Estimated by a model fitted to DFT

Q: What does ML-estimated DFT-HSE06 give for a defect pair of a Cd dopant on an Al site and a Fe interstitial (Cd(Al)–Fe(i)) in α-Al2O3 in R-3c, No. 167?
A: The Eb (neutral pair from neutral constituents, > 0 is attractive) is 4.73 eV.

Task: estimate the surrogate DFT-HSE06 result for a defect pair of a N dopant on an O site and an O monovacancy (N(O)–V(O)) in monoclinic HfO2.
Answer: Eb (N(O)⁻¹ + V(O)⁰ → (N(O)–V(O))⁻¹, > 0 is attractive) 0.08 eV

Task: estimate the ML-DFT-HSE06 result for a defect pair of a Se dopant on an O site and a Sn dopant on a Ga site (Se(O)–Sn(Ga)) in monoclinic Ga2O3.
Answer: Eb (Se(O)⁰ + Sn(Ga)⁺¹ → (Se(O)–Sn(Ga))⁺¹, > 0 is attractive) -0.17 eV